Calculated results with some random noise added

[approximate hybrid DFT (HSE06)] α-aluminum(III) oxide (R-3c, rhombohedral), Ti_Al–F_O pair: binding energy (neutral pair from neutral constituents, isolated defects minus complex) = 2.51 eV
[approximate hybrid DFT (HSE06)] monoclinic hafnium(IV) oxide (P21/c, monoclinic), W_Hf–C_O pair (remark: C_O–W_Hf can rearrange into a lower defect): binding energy ((C_O–W_Hf)[-1] from C_O[-2] + W_Hf[+1], isolated defects minus complex) = 2.21 eV